Surrogate-model predictions

rutile GeO2 (P42/mnm), first-neighbour pair formed by Al occupying one Ge site and the Si_O substitutional defect / surrogate HSE06 / binding energy (positive if they attract) (Al_Ge(-1) + Si_O(+1) → Al_Ge–Si_O(0)) 0.57 eV